According to ML-r²SCAN with HSE06 band edges, a Ba interstitial in Ba₃La₂O₆ in I4/mmm (in the growth environment that most promotes this defect) (remark: further charges may be stable) has a formation energy with the Fermi level at midgap of -0.52 eV.
At the ML model of the study of a defect (r²SCAN, against HSE06's band edges) level, a Ru-for-Cu substitution in Cu₃TaTeS₃ in R3m (remark: further charges may be stable) shows a formation energy of the defect with the Fermi level at mid-gap, under growth conditions that favour it of 2.12 eV.
According to ML-r²SCAN with HSE06 band edges, Al on Be's site in SrBe2N2 in I4/mcm (in the growth that favours it most) (remark: further charges may be stable) has a formation energy with the Fermi level at midgap of 0.77 eV.
At the ML-r²SCAN with HSE06 band edges level, a F-for-O substitution in Ca₂Al₂O₅ in Fmmm (in the growth environment that most promotes this defect) (remark: further charges may be stable) shows a formation energy with the Fermi level at midgap of -0.23 eV.